At the ML-r2SCAN level, MnGa2Au8 (space group C2/m) shows a ρλ product along the least favorable axis of 18.4 ×10⁻¹⁶ Ω m².